A fitted model's guesses.

When the dilute limit of Ir doping in Si (space group Im-3m) is calculated with ML-r2SCAN, the solution energy relative to the elemental solute is -1.0 eV.

We ran ML-r2SCAN on CrH6Na2Rb (space group Pnnm) and found that its formation energy per atom is -0.3 eV/atom.

We ran ML-r2SCAN on the dilute limit of Rh doping in Li (space group P6_3/mmc) and found that its solution energy relative to the elemental solute is -0.6 eV.

We ran ML-r2SCAN, from the Fermi surface on HfFe3P2Ir (space group C2/m) and found that its directionally averaged Drude plasma energy is 2.2 eV.

When the NiSi(001)/Ag3PO4(100) contact is calculated with ML-r2SCAN+rVV10 with HSE06 band edges (remark: this method failed a lab check), the barrier height ΦBn is 0.2 eV.

We ran ML-r2SCAN on Ta2GeSi3 (space group P4mm) and found that its estimated bandgap is 0.0 eV.

When BiLi7S2 (space group P4_12_12) is calculated with ML-r2SCAN+rVV10, the formation energy per atom is -1.1 eV/atom.

When FeIr (space group Cm) is calculated with ML-r2SCAN, the plasma energy is 3.3 eV.

When the interface between a-Tm0.7Ti0.3O1.65 and 4H-SiC is calculated with ML-r2SCAN with hybrid band edges (remark: a learned potential made the glass; this method failed a lab check; 4f levels left out), the electron tunneling barrier is 0.1 eV.

When Bi4F12FrN (space group C2/c) is calculated with ML-r2SCAN (remark: without LO-TO splitting), the top zone-centre optical mode is 833 cm⁻¹.

We ran ML-r2SCAN on ordered Ge0.875Si0.125O2 (space group Pmmm) (remark: without LO-TO splitting) and found that its top zone-centre optical mode is 880 cm⁻¹.

We ran an ML model of a learned potential on amorphous Si43Mg36Y21 oxynitride with 10% N and found that its dens. is 3.3 g/cm³.

We ran ML-r2SCAN+rVV10 with HSE06 band edges on P-3m1 CaMg2N2(0001) on I4/mmm Ca4P2O(001) and found that its barrier height for holes going from CaMg2N2 to Ca4P2O is -0.1 eV.

We ran ML-r2SCAN+rVV10 on ClFeGaOS (space group P-3m1) and found that its formation energy per atom is -1.2 eV/atom.

When Cr(110) on Y2SiO5(−111) (X2 oxyorthosilicate structure) is calculated with ML-r2SCAN+rVV10 (remark: this method failed a lab check), the work of separation (WoS) is 1.6 J/m².

We ran ML-r2SCAN with HSE06's shift on amorphous Al68Zr28Hf4 oxide (remark: a learned potential made the glass; this method failed a lab check) and found that its estimated Tauc gap is 5.5 eV.